Rough figures, taken from calculations and perturbed at random

According to approximate HSE06, Sc on Hf's site next to Ta on Hf's site in m-HfO2 has a complex binding energy for total charge +1 of -0.34 eV. According to approximate HSE06, an extra O atom between lattice sites immediately neighbouring a single P atom replacing Si in α-quartz SiO2 has a charge-conserving binding energy for P_Si(+1) + O_i(-2) → P_Si–O_i(-1) of 3.36 eV.